- SrSn0.75Ti0.25O3/KTaO3 on AgNbO3(001): an ML model of a dielectric-dependent hybrid with spin–orbit coupling (remark: this method failed a lab check) band offset VBM(first layer) − VBM(second layer) -0.15 eV
- β-Al0.5In0.25Ga1.25O3/β-AlIn0.5Ga0.5O3 on β-Ga2O3(001): an ML model of a dielectric-dependent hybrid with spin–orbit coupling (remark: this method failed a lab check) band offset VBM(first layer) − VBM(second layer) 0.03 eV
- SrTi0.5Zr0.5O3/LaSc0.5Ga0.5O3 heterojunction, coherently strained to (001)-oriented LaAl0.75Ga0.25O3: an ML model of a dielectric-dependent hybrid with spin–orbit coupling (remark: this method failed a lab check) band offset VBM(first layer) − VBM(second layer) -0.12 eV
- β-Ga1.5In0.5O3/β-In0.25Al0.75GaO3 heterojunction, coherently strained to (−201)-oriented β-In0.5Ga1.5O3: an ML model of a dielectric-dependent hybrid with spin–orbit coupling (remark: this method failed a lab check) band offset VBM(first layer) − VBM(second layer) 0.15 eV
- β-Al2O3/β-Ga0.75Al1.25O3 heterojunction, coherently strained to (001)-oriented β-Al0.5In0.25Ga1.25O3: an ML model of a dielectric-dependent hybrid with spin–orbit coupling (remark: this method failed a lab check) band offset VBM(first layer) − VBM(second layer) -0.13 eV
- Ba0.5Ca0.5HfO3/KTaO3 on BaZr0.75Ti0.25O3(001): an ML model of a dielectric-dependent hybrid with spin–orbit coupling (remark: this method failed a lab check) band offset VBM(first layer) − VBM(second layer) -0.48 eV
- KTaO3/PbHf0.25Ge0.75O3 on K0.5Ag0.5TaO3(001): an ML model of a dielectric-dependent hybrid with spin–orbit coupling (remark: this method failed a lab check) band offset VBM(first layer) − VBM(second layer) -0.93 eV
- KSbO3/KTaO3 on SrHf0.5Sn0.5O3(001): an ML model of a dielectric-dependent hybrid with spin–orbit coupling (remark: this method failed a lab check) band offset VBM(first layer) − VBM(second layer) -0.08 eV
- BiScO3/SrTi0.5Sn0.5O3 heterojunction, coherently strained to (001)-oriented BaTi0.25Ge0.75O3: an ML model of a dielectric-dependent hybrid with spin–orbit coupling (remark: this method failed a lab check) band offset VBM(first layer) − VBM(second layer) 1.23 eV
- β-In0.5Al1.5O3/β-Al0.5In0.25Ga1.25O3 heterojunction, coherently strained to (001)-oriented β-Ga2O3: an ML model of a dielectric-dependent hybrid with spin–orbit coupling (remark: this method failed a lab check) band offset VBM(first layer) − VBM(second layer) -0.34 eV
- β-Ga2O3/β-Al1.25In0.5Ga0.25O3 heterojunction, coherently strained to (010)-oriented β-Al0.75In0.5Ga0.75O3: an ML model of a dielectric-dependent hybrid with spin–orbit coupling (remark: this method failed a lab check) band offset VBM(first layer) − VBM(second layer) 0.19 eV
- KTaO3/LaScO3 heterojunction, coherently strained to (001)-oriented LaYO3: an ML model of a dielectric-dependent hybrid with spin–orbit coupling (remark: this method failed a lab check) band offset VBM(first layer) − VBM(second layer) 0.23 eV
- KNbO3/KNb0.5Ta0.5O3 heterojunction, coherently strained to (001)-oriented KNbO3: an ML model of a dielectric-dependent hybrid with spin–orbit coupling (remark: this method failed a lab check) band offset VBM(first layer) − VBM(second layer) 0.10 eV
- Pb0.5Ca0.5SnO3/PbZrO3 heterojunction, coherently strained to (001)-oriented NaTaO3: an ML model of a dielectric-dependent hybrid with spin–orbit coupling (remark: this method failed a lab check) band offset VBM(first layer) − VBM(second layer) -0.04 eV
- β-Al0.75In0.5Ga0.75O3/β-Al0.5Ga1.5O3 on β-Al1.5In0.25Ga0.25O3(001): an ML model of a dielectric-dependent hybrid with spin–orbit coupling (remark: this method failed a lab check) band offset VBM(first layer) − VBM(second layer) 0.17 eV
- LaSc0.25Al0.75O3/Na0.5K0.5SbO3 heterojunction, coherently strained to (001)-oriented LSAT: an ML model of a dielectric-dependent hybrid with spin–orbit coupling (remark: this method failed a lab check) band offset VBM(first layer) − VBM(second layer) 0.71 eV
- Ag0.5K0.5NbO3/Sr0.5Ba0.5TiO3 heterojunction, coherently strained to (001)-oriented K0.5Na0.5NbO3: an ML model of a dielectric-dependent hybrid with spin–orbit coupling (remark: this method failed a lab check) band offset VBM(first layer) − VBM(second layer) 0.09 eV
- SrZrO3/CaGeO3 heterojunction, coherently strained to (001)-oriented LaScO3: an ML model of a dielectric-dependent hybrid with spin–orbit coupling (remark: this method failed a lab check) band offset VBM(first layer) − VBM(second layer) -0.52 eV
- KNbO3/Pb0.5Ba0.5TiO3 heterojunction, coherently strained to (001)-oriented LaScO3: an ML model of a dielectric-dependent hybrid with spin–orbit coupling (remark: this method failed a lab check) band offset VBM(first layer) − VBM(second layer) -0.49 eV
- CaTiO3/SrSnO3 heterojunction, coherently strained to (001)-oriented SrTiO3: an ML model of a dielectric-dependent hybrid with spin–orbit coupling (remark: this method failed a lab check) band offset VBM(first layer) − VBM(second layer) 0.84 eV
- SrZrO3/Ba0.5Pb0.5Hf0.25Ti0.75O3 heterojunction, coherently strained to (001)-oriented PrScO3: an ML model of a dielectric-dependent hybrid with spin–orbit coupling (remark: this method failed a lab check) band offset VBM(first layer) − VBM(second layer) -1.17 eV
- β-Ga1.75Al0.25O3/β-Al0.75In0.5Ga0.75O3 heterojunction, coherently strained to (−201)-oriented β-Al1.25In0.25Ga0.5O3: an ML model of a dielectric-dependent hybrid with spin–orbit coupling (remark: this method failed a lab check) band offset VBM(first layer) − VBM(second layer) -0.37 eV
- SrTiO3/Ba0.5Pb0.5TiO3 on KTaO3(001): an ML model of a dielectric-dependent hybrid with spin–orbit coupling (remark: this method failed a lab check) band offset VBM(first layer) − VBM(second layer) -0.60 eV
- Sr0.5Ca0.5Zr0.75Ti0.25O3/BiAl0.25Sc0.75O3 on KTaO3(001): an ML model of a dielectric-dependent hybrid with spin–orbit coupling (remark: this method failed a lab check) band offset VBM(first layer) − VBM(second layer) -1.25 eV
- β-Al0.75Ga1.25O3/β-AlGaO3 on β-Al1.5In0.25Ga0.25O3(001): an ML model of a dielectric-dependent hybrid with spin–orbit coupling (remark: this method failed a lab check) band offset VBM(first layer) − VBM(second layer) 0.06 eV
- PbSnO3/PbTi0.5Hf0.5O3 heterojunction, coherently strained to (001)-oriented BiScO3: an ML model of a dielectric-dependent hybrid with spin–orbit coupling (remark: this method failed a lab check) band offset VBM(first layer) − VBM(second layer) -0.36 eV
- β-Ga1.25Al0.75O3/β-Al1.5In0.25Ga0.25O3 heterojunction, coherently strained to (−201)-oriented β-Al0.25Ga1.75O3: an ML model of a dielectric-dependent hybrid with spin–orbit coupling (remark: this method failed a lab check) band offset VBM(first layer) − VBM(second layer) 0.05 eV
- Sr0.5Pb0.5Zr0.75Ti0.25O3/BaGe0.25Ti0.75O3 heterojunction, coherently strained to (001)-oriented BaSnO3: an ML model of a dielectric-dependent hybrid with spin–orbit coupling (remark: this method failed a lab check) band offset VBM(first layer) − VBM(second layer) 0.54 eV
- AgNbO3/YLuO3 heterojunction, coherently strained to (001)-oriented PbHf0.25Ti0.75O3: an ML model of a dielectric-dependent hybrid with spin–orbit coupling (remark: this method failed a lab check) band offset VBM(first layer) − VBM(second layer) 0.36 eV
- β-In0.25Ga1.75O3/β-Al1.25In0.25Ga0.5O3 on β-Al0.5In0.5GaO3(010): an ML model of a dielectric-dependent hybrid with spin–orbit coupling (remark: this method failed a lab check) band offset VBM(first layer) − VBM(second layer) 0.11 eV
- Ba0.5Pb0.5TiO3/SrHfO3 on BaSnO3(001): an ML model of a dielectric-dependent hybrid with spin–orbit coupling (remark: this method failed a lab check) band offset VBM(first layer) − VBM(second layer) 1.19 eV
- K0.5Ag0.5TaO3/Sr0.5Ca0.5Sn0.25Ti0.75O3 on SrTiO3(001): an ML model of a dielectric-dependent hybrid with spin–orbit coupling (remark: this method failed a lab check) band offset VBM(first layer) − VBM(second layer) 0.38 eV